Pm-3m CsPbF3(110) on P213 FeSi(100)
functional: ML-r²SCAN+rVV10 with HSE06 band edges
ΔEv (CsPbF3 relative to FeSi): -0.72 eV

hexagonal GaN (11-20) on an AlGaAs2 (001) [zincblende (100)] substrate
functional: ML-r²SCAN+rVV10 with HSE06 band edges
ΔEv (GaN relative to AlGaAs2): -0.97 eV